# Output of a DFT surrogate for materials that may not exist (not calculations)

MnIn2O4 in Fd-3m, (211) surface by ML-r²SCAN+U -> average surface stress (fxx + fyy)/2 (positive in tension) 0.76 N/m
B₂Ca₃N₄(001) in No. 58 by ML-r²SCAN+rVV10 -> average surface stress (fxx + fyy)/2 (positive in tension) -0.48 N/m
Mg₄N₁₂P₆Se(110) in No. 217 by ML-r2SCAN -> average surface stress (fxx + fyy)/2 (positive in tension) 1.75 N/m
Sr2As2S6 in P21/c, (010) surface by ML-r2SCAN -> average surface stress (fxx + fyy)/2 (positive in tension) 0.13 N/m
BaCuLi₂O₈P₂(001) in No. 2 by ML-r2SCAN -> average surface stress (fxx + fyy)/2 (positive in tension) 0.43 N/m
Br₄GaMn₄Te₄(100) in No. 216 by ML-r2SCAN -> average surface stress (fxx + fyy)/2 (positive in tension) 0.26 N/m
C₃CaS₆Ta₆(201̄) in No. 12 by ML-r2SCAN -> average surface stress (fxx + fyy)/2 (positive in tension) 0.79 N/m
Ta5S2 in I4/mmm, (112) surface by ML-r²SCAN+rVV10 -> average surface stress (fxx + fyy)/2 (positive in tension) 1.55 N/m